ML-r2SCAN+rVV10 predicts that InGaSe (P3m1) has a ρ × λ (worst axis) of 23.8 ×10⁻¹⁶ Ω m². ML-DFT (r2SCAN) predicts that Sc2Be17 (#166) has an elastic constant C13 of 21 GPa.